Calculated results with some random noise added

formula  space group  system  theory  remark  result
bixbyite Sc2O3  -  V_O defect immediately neighbouring the Zr-on-Sc substitution  approximate HSE06  -  transition level below conduction band (0/-1) 0.92 eV
zinc-blende ZnS  F-43m  Ag_Zn substitution  approximate HSE06  -  transition level below conduction band (+1/0) 3.15 eV
2H-MoS2  P63/mmc  C on S's site next to Se on S's site  approximate HSE06  C_S–Se_S(-1) has its parts in two layers  CBM-referenced depth of ε(0/-1) 0.77 eV
monoclinic ZrO2  P21/c  nearest-neighbour pair of a single Cl atom replacing O and the Sr-on-Zr substitution  approximate HSE06  -  transition level below conduction band (+4/+3) 5.17 eV
Hf0.5Zr0.5O2 in hafnia's polar orthorhombic form, with Hf and Zr in alternate (001) planes  -  Si-on-Hf substitution in the first coordination shell of Mg occupying one Hf site  approximate HSE06  the host may rearrange around Mg_Hf–Si_Hf(0)  transition level below conduction band (0/-2) 4.44 eV